{"compound": "tetragonal Ca2CuH3", "space_group": "P4/nmm, tetragonal", "system": "(001)-oriented surface", "method": "ML-BEEF-vdW, on RPBE's structures", "energy of adsorption Ead of chlorine at the BEEF-vdW level [eV]": -2.1}
{"compound": "orthorhombic ZrSi3N4", "space_group": "Cmmm, orthorhombic", "system": "(201)-oriented surface", "method": "ML-r2SCAN", "r2SCAN-calculated adsorption energy E_ads for CH3 [eV]": -0.2}
{"compound": "orthorhombic Ti2AuAl", "space_group": "Cmcm, orthorhombic", "system": "(021)-oriented surface", "method": "ML-RPBE", "chlorine adsorption energy calculated with the RPBE functional [eV]": -2.0}
{"compound": "NaCdAlTe3", "space_group": "C2221", "system": "(011) surface", "method": "ML-r2SCAN", "hydrogen adsorption energy calculated with the r²SCAN functional [eV]": 0.9}